CsZr12Sc7N20 (P2) / ML-DFT-r2SCAN / Drude plasma energy ħΩ_p 3.80 eV
tetragonal SnSi$_{2}$P$_{4}$ (#121) / ML-DFT-r2SCAN / hole effective mass 0.44 m₀
monoclinic ordered Ba$_{2.5}$Sr$_{0.5}$MgSi$_{2}$O$_{8}$ (010) (#12) / ML-DFT-r2SCAN / E$_{surf}$ 0.93 J m-2
orthorhombic ordered Mg$_{0.5}$Cd$_{0.5}$Se (#70) / ML-r2SCAN+rVV10 / incompressibility 56 GPa